| compound | symmetry | theory | remark | result |
|---|---|---|---|---|
| a-S-V-Se (27 at.% V and 19 at.% Se, balance S) | - | ML-r2SCAN+rVV10 | a learned potential made the glass | avg. bond length 2.308 angstrom |
| Ca2FeGa2HSi4BO16 | P-1, no. 2 | ML-r2SCAN+U | - | predicted direct-gap volume deformation potential a_V -0.11 eV |
| AgMn2InSe4 | I-42m, no. 121 | ML-r2SCAN+rVV10 and PBEsol+U | - | maximum effective transverse piezoelectric stress constant of a clamped thin film 0.195 C m⁻² |
| MgMoSO6 | P21212, no. 18 | ML-r2SCAN+rVV10 and r2SCAN | - | maximum IR mode intensity 1436 km/mol |
| Ni5ZnTi4 | P4/mmm, no. 123 | ML-r2SCAN | - | bulk modulus B 169 GPa |
| K3FeMo3O12 | Pca21, no. 29 | ML-r2SCAN shifted to the HSE06 gap | - | refractive index at 589 nm 1.87 |
| Zr3Tc2Pd | P4/mmm, no. 123 | ML-r2SCAN | - | cohesive energy including spin-orbit coupling 6.13 eV per atom |
| ScNiSn4 | Cmmm, no. 65 | ML-r2SCAN | - | unscreened Drude ħω_p 4.38 eV |